{"compound": "tetragonal barium cadmium selenide BaCdSe2", "space_group": "P-4m2", "method": "ML-DD-r²SCANH with spin-orbit coupling", "estimated band-gap energy [eV]": 2.29}
{"compound": "orthorhombic yttrium telluride Y2Te5", "space_group": "Cmcm", "method": "ML-DFT-HSE06", "estimated band-gap energy [eV]": 0.00}
{"compound": "orthorhombic intermetallic Y2PtCuAl4", "space_group": "Amm2", "method": "ML-DFT-HSE06", "estimated band-gap energy [eV]": 0.00}
{"compound": "triclinic C17H15BrO3S", "space_group": "P-1", "method": "ML-HSE06+D3", "estimated band-gap energy [eV]": 4.10}